According to ML-r²SCAN, the tantalum niobium sulfide TaNb3S2 (P63/mmc, #194) has a plasma energy ħω_p of 3.5 eV.
According to ML-r²SCAN, Sc12AgSbMo2 (P1) has a plasma energy ħω_p of 1.1 eV.
According to ML-r²SCAN, La2Co3Ge (P63/mmc) has a plasma energy ħω_p of 2.3 eV.
According to ML-r²SCAN, the Ho-Co-Ga compound HoCo2Ga3 (Cmcm, #63) has a plasma energy ħω_p of 2.6 eV.
According to ML-r²SCAN, Pt4Ag5Ga4Mg10Ba2 (R-3m, #166) has a plasma energy ħω_p of 3.5 eV.
According to ML-r²SCAN, Ta2Mn3NbGe (P4mm) has a plasma energy ħω_p of 2.6 eV.
According to ML-r²SCAN, the Mn-Co-Ru compound Mn5Co4Ru (Pmmm, #47) has a plasma energy ħω_p of 3.4 eV.
At the ML-r²SCAN level, Ag8Cr15V15Ta12Hf10 (P3m1, #156) shows a plasma energy ħω_p of 1.9 eV.
At the ML-r²SCAN level, the rhodium copper boride Rh5Cu5B2 (F-43m, #216) shows a plasma energy ħω_p of 3.5 eV.
According to ML-r²SCAN, LaTaCu4Si3Pt (I4mm, #107) has a plasma energy ħω_p of 3.3 eV.
According to ML-r²SCAN, La3Sn12Sb9As (Fmm2) has a plasma energy ħω_p of 2.6 eV.
At the ML-r²SCAN level, the Ni-Ag-Ga compound Ni6Ag3Ga (P21/m, #11) shows a plasma energy ħω_p of 4.0 eV.